Estimates for ideal, clean interfaces

| crystal | theory | remark | work of separation [J/m²] |
|---|---|---|---|
| orthorhombic Pd3S (110)/hexagonal Hf5Ge3 (10-10) stack | estimated r²SCAN+rVV10 | - | 4.3 |
| cubic TiN (100)/tetragonal PtS (110) stack | estimated r²SCAN+rVV10 | this method failed a lab check: work of separation | 1.6 |
| monoclinic NbAs2 (20-1)/hexagonal Ti (0001) stack | estimated r²SCAN+rVV10 | - | 4 |
| hexagonal ThIr5 (10-10)/cubic TiC (100) stack | estimated r²SCAN+rVV10 | - | 3.2 |
| P63/mmc Tm(0001) on P42/mnm V8N(100) | estimated r²SCAN+rVV10 | - | 3.8 |
| Ir (111) deposited on MoC (10−10) (tungsten carbide type) | estimated r²SCAN+rVV10 | this method has passed no lab check, and failed one on pairs that react | 4.8 |
| orthorhombic Pd3Te2 (010)/trigonal BaMg2P2 (0001) stack | estimated r²SCAN+rVV10 | this method failed a lab check: work of separation | 1.7 |
| cubic MgO (100)/cubic NaCl (100) stack | estimated r²SCAN+rVV10 | - | 0.3 |
| tetragonal SnO2 (100)/cubic RuSi (110) stack | estimated r²SCAN+rVV10 | - | 2.5 |
| Fd-3m LiGa(100) on Pnma NiSi(111) | estimated r²SCAN+rVV10 | - | 2.5 |
| hexagonal VB2 (10-12)/rhombohedral KBiS2 (10-14) stack | estimated r²SCAN+rVV10 | this method failed a lab check: work of separation | 2.3 |
| hexagonal Pt2Si3 (0001)/cubic RbBr (100) stack | estimated r²SCAN+rVV10 | this method failed a lab check: work of separation | 0.5 |